# Output of a DFT surrogate for possibly hypothetical materials (not first-principles results)

[ML-r²SCAN] amorphous Ge15Sb30Sn7S48 (remark: a learned potential made the glass): ε(0) = 23
[ML-r²SCAN] orthorhombic Fe3Ge2Mn in Pmma, (211) facet: γ_surf = 1.4 J/m^2